Estimated by a model fitted to DFT

ML-predicted HSE06 gives the Re_Hf-V_O pair in monoclinic HfO2 a E_B (neutral) of 0.93 eV.
ML-predicted HSE06 gives the C_Al-Se_O pair in θ-Al2O3 a complex binding energy, C_Al(+1) + Se_O(+2) → C_Al–Se_O(+3) of 0.86 eV.
ML-estimated HSE06 predicts that Sn substituting for Al paired with substitutional C on the N site at nearest-neighbour distance in wurtzite AlN has a binding energy when E_F lies at the valence band's top of -0.84 eV.
estimated HSE06 predicts that Cl on O's site next to Sc on Zn's site in wurtzite ZnO has a binding energy (positive if they attract) (Cl_O(+1) + Sc_Zn(+1) → Cl_O–Sc_Zn(+2)) of -0.75 eV.
ML-predicted HSE06 gives the C_i-O_i pair in diamond (C) a charge-conserving binding energy for C_i(-1) + O_i(0) → C_i–O_i(-1) of 3.78 eV.
estimated HSE06 predicts that the Cu_Si-Mo_Hf complex in hafnon, HfSiO4 has a binding energy (positive if they attract) (Cu_Si(-3) + Mo_Hf(-2) → Cu_Si–Mo_Hf(-5)) of -1.51 eV.
ML-predicted HSE06 predicts that the Ag_Sn-H_i complex in cassiterite (SnO2) has a binding energy, neutral complex from neutral partners of 3.02 eV.
ML-HSE06 gives the C_Al-Si_Al complex in rhombohedral perovskite LaAlO3 a binding energy (Fermi level at the valence band's top) of -0.22 eV.
ML-estimated HSE06 gives B substituting for La and the C-on-O substitution side by side in hexagonal La2O3 in P-3m1 a binding energy (positive if they attract) (B_La(0) + C_O(-1) → B_La–C_O(-1)) of 1.39 eV.
ML-estimated HSE06 gives a nearest-neighbor pair of an extra, interstitial N atom and P substituting for Zn in zinc-blende ZnS an energy lowering upon pairing, P_Zn(+1) + N_i(0) → P_Zn–N_i(+1) of 0.92 eV.
ML-predicted HSE06 predicts that Ti in place of one Zr atom beside Ag at a Zr site in monoclinic ZrO2 in P21/c has a binding energy evaluated at the host's own trapped hole's level of 0.12 eV.
surrogate HSE06 predicts that the first-neighbour pair formed by substitutional Sn on the Si site and a single B atom replacing Si in orthorhombic Si2N2O has a complex binding energy with E_F at the valence band's top of 0.43 eV.